Formula & Symmetry & System & Functional & Remark & Result \\
\hline
Ba$_3$Dy$_3$AlSb$_2$ & P1 & - & ML-r2SCAN+rVV10 & - & shear modulus 19.8 GPa \\
Fe4CoB2P & P-6 & (11-21) surface & ML-RPBE & - & adsorption energy of H by RPBE -0.51 eV \\
Li$_6$LaNb$_3$Si$_6$O$_{24}$ & P1 & V$_{O}^{×}$ defect, O-rich & ML-DFT (r2SCAN) & - & formation energy 5.69 eV \\
ScSb & Fm$\bar{3}$m & - & ML-PBEsol + SOC & - & phonon-limited resistivity at 300 K 17.1 μΩ cm \\
Ag$_2$CrO$_4$ & I$\bar{4}$2m & (102) slab, from the bulk band edges & ML-DFT (r2SCAN) & - & ionization energy 6.41 eV \\
crystalline NbTaN$_2$ gate electrode on a-ZrO$_2$ & - & - & ML-DFT (r2SCAN) & a learned potential made the glass & unrelaxed work of separation 2.14 J/m² \\
SrHfO$_3$/LaScO$_3$, strained to PbZr$_{0.5}$Ti$_{0.5}$O$_3$ (001) & - & - & an ML model of a dielectric-dependent hybrid + SOC & this method failed a lab check & electron barrier from the first layer into the second 0.29 eV \\
SrSi gate electrode on a-HfO$_2$ & - & - & ML-DFT (r2SCAN) & a learned potential made the glass & unrelaxed work of separation 2.28 J/m² \\